Formula; Theory; Remark; Result
Fm-3m YN(100) on top of P2/c ScTaO4(010); ML-r2SCAN+rVV10 with HSE06 band edges; -; barrier height for holes going from YN to ScTaO4 3.17 eV
R-3 ZnGeO3(0001) on top of P-3m1 SrMg2Bi2(0001); ML-r2SCAN+rVV10 with HSE06 band edges; -; barrier height for holes going from ZnGeO3 to SrMg2Bi2 -4.42 eV
Pnma GeS(001) on top of F-43m ZnSe(100); ML-r2SCAN+rVV10 with HSE06 band edges; -; barrier height for holes going from GeS to ZnSe 0.26 eV
P6_3mc BeO(10-10) on top of I4/mmm Bi2O2Te(112); ML-r2SCAN+rVV10 with HSE06 band edges; -; barrier height for holes going from BeO to Bi2O2Te -3.73 eV
R-3c CaCO3(21-34) on top of Fm-3m LiI(100), lattice match 2; ML-r2SCAN+rVV10 with HSE06 band edges; -; barrier height for holes going from CaCO3 to LiI -2.04 eV
P4/nmm SnO(001) on top of I-4 Cu2ZnSnSe4(100); ML-r2SCAN+rVV10 with HSE06 band edges; -; barrier height for holes going from SnO to Cu2ZnSnSe4 0.61 eV
R-3m KNdS2(10-14) on top of P-3m1 Ba3MgNb2O9(10-12); ML-r2SCAN+rVV10 with HSE06 band edges; 4f levels left out; barrier height for holes going from KNdS2 to Ba3MgNb2O9 1.85 eV
Pm-3m Mg3NF3(100) on top of F-43m AlAs(110), lattice match 2; ML-r2SCAN+rVV10 with HSE06 band edges; -; barrier height for holes going from Mg3NF3 to AlAs -2.17 eV
I-42d CdSiAs2(110) on top of I4/mmm Ba2SnO4(001); ML-r2SCAN+rVV10 with HSE06 band edges; -; barrier height for holes going from CdSiAs2 to Ba2SnO4 2.01 eV
P6_3/mmc Sc2O2S(0001) on top of P4_32_12 SiO2(101); ML-r2SCAN+rVV10 with HSE06 band edges; -; barrier height for holes going from Sc2O2S to SiO2 2.44 eV
R-3c TeO3(0001) on top of I-42d CuInSe2(110); ML-r2SCAN+rVV10 with HSE06 band edges; -; barrier height for holes going from TeO3 to CuInSe2 -2.52 eV
R-3c GaF3(0001) on top of C2/m MgV2O6(001), lattice match 2; ML-r2SCAN+rVV10 with HSE06 band edges; -; barrier height for holes going from GaF3 to MgV2O6 -3.15 eV
Pna2_1 ZnCl2(010) on top of I4_1/a CaZnF4(001); ML-r2SCAN+rVV10 with HSE06 band edges; -; barrier height for holes going from ZnCl2 to CaZnF4 1.95 eV
Fm-3m NaBr(100) on top of R3m BaTiO3(11-20); ML-r2SCAN+rVV10 with HSE06 band edges; -; barrier height for holes going from NaBr to BaTiO3 0.28 eV
P6_3mc ZnS(0001)A [4H polytype] on top of F-43m InP(100); ML-r2SCAN+rVV10 with HSE06 band edges; -; barrier height for holes going from ZnS to InP -0.74 eV
Pnma Cd2GeAs4(001) on top of R-3m NaTmS2(10-14); ML-r2SCAN+rVV10 with HSE06 band edges; 4f levels left out; barrier height for holes going from Cd2GeAs4 to NaTmS2 1.42 eV
R-3c GaF3(10-14) on top of P4_2/mnm SnO2(101); ML-r2SCAN+rVV10 with HSE06 band edges; -; barrier height for holes going from GaF3 to SnO2 -2.61 eV
F-43m BP(110) on top of R-3m KNdTe2(0001); ML-r2SCAN+rVV10 with HSE06 band edges; 4f levels left out; barrier height for holes going from BP to KNdTe2 -1.30 eV
I4/mcm KN3(100) on Pnma GeS(100); ML-r2SCAN+rVV10 with HSE06 band edges; -; barrier height for holes going from KN3 to GeS -1.30 eV
Fm-3m PbS(100) on top of Pnma YAlO3(100); ML-r2SCAN+rVV10 with HSE06 band edges; -; barrier height for holes going from PbS to YAlO3 3.30 eV
R-3m RbHoS2(11-20) on P63/mmc WSe2(0001), fit 2; ML-r2SCAN+rVV10 with HSE06 band edges; 4f levels left out; barrier height for holes going from RbHoS2 to WSe2 -0.32 eV
F-43m ZnTe(110) on top of I4/mmm Ca2ZnN2(001); ML-r2SCAN+rVV10 with HSE06 band edges; -; barrier height for holes going from ZnTe to Ca2ZnN2 -0.80 eV
Im-3 IrAs3(100) on top of Fm-3m PbS(100); ML-r2SCAN+rVV10 with HSE06 band edges; -; barrier height for holes going from IrAs3 to PbS 0.59 eV
P-3m1 SrMg2As2(0001) on top of P2/c GdTaO4(010); ML-r2SCAN+rVV10 with HSE06 band edges; 4f levels left out; barrier height for holes going from SrMg2As2 to GdTaO4 4.63 eV